ML estimates for materials that may not exist.

When Mn2CoAg2F12 (space group Pm) is calculated with ML-r²SCAN+U and HSE06, the maximum thickness-shear electromechanical coupling coefficient k² is 0.9 %. When wurtz-stannite CdLi$_{2}$GeO$_{4}$ is calculated with ML-r²SCAN, the maximum thickness-shear electromechanical coupling coefficient k² is 15.3 %. We ran ML-r²SCAN+rVV10 and r²SCAN on SnTe3Br8O6 (space group I4) and found that its maximum thickness-shear electromechanical coupling coefficient k² is 3.4 %. We ran ML-r²SCAN+rVV10 and r²SCAN on HfAg$_{2}$BaS$_{4}$ (space group I222) and found that its maximum thickness-shear electromechanical coupling coefficient k² is 2.5 %.